Estimates for ideal, clean interfaces

cubic TbHg(100)/cubic ZrN(100) interface | ML-r²SCAN+rVV10 | work of separation (WoS): 2.3 J/m²
Pnma CuSbS2(001) on Pm-3m BaZrO3(100) | ML-r²SCAN+rVV10 | work of separation (WoS): 0.7 J/m²
hcp Lu(0001)/C15 YPt₂(111) interface | ML-r²SCAN+rVV10 | work of separation (WoS): 4.18 J/m²
Re(0001) on WO3(001) (monoclinic tungsten trioxide structure) | ML-r²SCAN+rVV10 (remark: this method failed a lab check: a work of adhesion's change between two substrates) | interfacial cleavage energy: 1.13 J/m²
tetragonal TiGa₃(001)/tetragonal Ta₂Se(001) interface | ML-r²SCAN+rVV10 | work of separation (WoS): 1.04 J/m²
Fm-3m PaAs(100) on Fm-3m VN(100) | ML-r²SCAN+rVV10 | work of separation (WoS): 1.81 J/m²
Imm2 Cu2GeTe3(010) on P42/mnm GeO2(100) | ML-r²SCAN+rVV10 (remark: this method failed a lab check: work of separation) | work of separation (WoS): 0.38 J/m²
tetragonal AgInS₂(110)/cubic ScN(100) interface | ML-r²SCAN+rVV10 | work of separation (WoS): 0.65 J/m²